# ML estimates for materials that may not exist

At the ML-DFT-r2SCAN level, the Y-Ir-In compound Y₂IrIn in P3̄1m shows a resistivity ρ at 300 K of 46 μΩ cm. At the ML-DFT-r2SCAN level, platinum telluride (Pt₃₃Te₃₁) in R3m shows a resistivity ρ at 300 K of 56 μΩ cm. At the ML-DFT-r2SCAN level, Sr₆Zr₁₈Sc₃GaO₇ in Pnnm shows a resistivity ρ at 300 K of 101 μΩ cm. At the ML-DFT-r2SCAN level, Lu2In in Pnma shows a resistivity ρ at 300 K of 68 μΩ cm.